At the ML-r2SCAN+U level, K2NiF4-type K2ZnF4 (remark: without LO-TO splitting) shows an ω_max(Γ) of 426 1/cm.